an ML model of a learned potential predicts that amorphous Si61Ta29Sc10 oxide has a density of 3.75 g/cm³.
ML-r2SCAN+rVV10 predicts that InPbS3 (R-3, No. 148) has a G-modulus of 17.2 GPa.